Formula & Method & Remark & Density [g/cm³] \\
\hline
amorphous Si64Mg25Al11 oxide & ML-r2SCAN+rVV10 & a learned potential made the glass & 2.54 \\
amorphous Si64Sr20B16 oxide & ML-r2SCAN+rVV10 & a learned potential made the glass & 2.74 \\
amorphous Al–Si–Y–O–N (13.9 at.% Al, 12.3 at.% Si, 12.3 at.% Y, 56.6 at.% O and 4.9 at.% N) & ML-r2SCAN+rVV10 & a learned potential made the glass & 3.67 \\
amorphous Si–Y–O–N (26.4 at.% Si, 14.2 at.% Y, 29.7 at.% O and 29.7 at.% N) & ML-r2SCAN+rVV10 & a learned potential made the glass & 3.79 \\
amorphous Fe52B21Ta27 & ML-r2SCAN meta-GGA & a learned potential made the glass & 11.07 \\
amorphous Al57Zr30Sr13 oxide & ML-r2SCAN+rVV10 & a learned potential made the glass & 4.08 \\
amorphous Fe46P28Si26 & ML-r2SCAN meta-GGA & a learned potential made the glass & 5.80 \\
amorphous Mg64Si30Hf6 oxynitride with 36% N & ML-r2SCAN+rVV10 & a learned potential made the glass & 3.46 \\
amorphous Mo50Zr42Hf8 & ML-r2SCAN meta-GGA & a learned potential made the glass & 8.62 \\
amorphous Hf21.2Sc8.3Zr3.5Si1.7O65.3 & ML-r2SCAN+rVV10 & a learned potential made the glass & 7.57 \\
amorphous Ba64Al36 oxide & ML-r2SCAN+rVV10 & a learned potential made the glass & 4.87 \\
amorphous Ga20.3Hf12La5.3O62.4 & ML-r2SCAN+rVV10 & a learned potential made the glass & 6.79 \\
TiSiSb glass (atomic ratio Ti:Si:Sb = 89:4:7) & ML-r2SCAN+rVV10 & a learned potential made the glass & 4.82 \\
amorphous CuN (atomic ratio Cu:N = 45:55) & ML-r2SCAN meta-GGA & a learned potential made the glass & 5.16 \\
amorphous Zn73In14Ge13 oxide & ML-r2SCAN+rVV10 & a learned potential made the glass & 5.62 \\
amorphous B25Zr8.1Al5.4O61.6 & ML-r2SCAN+rVV10 & a learned potential made the glass & 2.98 \\